Machine-learning estimates, not calculations

When a PtCoO2 (0001)/zirconium monosulfide (001) junction is calculated with ML-estimated r2SCAN+rVV10, the interface separation energy is 3.35 J m-2.
We ran ML-estimated r2SCAN+rVV10 on a scandium dodecaboride (100)/niobium (100) junction and found that its interface separation energy is 5.16 J m-2.
We ran ML-estimated r2SCAN+rVV10 on an ytterbium disilicide (11-21)/BaMoO3 (100) junction and found that its interface separation energy is 2.04 J m-2.
When an orthorhombic calcium stannate (001)/rubidium selenide (110) junction is calculated with ML-estimated r2SCAN+rVV10, the interface separation energy is 0.87 J m-2.
When Fm-3m PrH2(110) on Im-3m Ta(111) is calculated with ML-estimated r2SCAN+rVV10, the interface separation energy is 2.5 J m-2.
When Fm-3m TiN(100) on Fm-3m PbS(110) is calculated with ML-estimated r2SCAN+rVV10 (remark: this method failed a lab check: work of separation), the interface separation energy is 0.91 J m-2.
We ran ML-estimated r2SCAN+rVV10 on an Ir4Si5 (100)/platinum silicide (100) junction and found that its interface separation energy is 3.52 J m-2.
When a GeAsSe (001)/CsCuO (100) junction is calculated with ML-estimated r2SCAN+rVV10, the interface separation energy is 0.47 J m-2.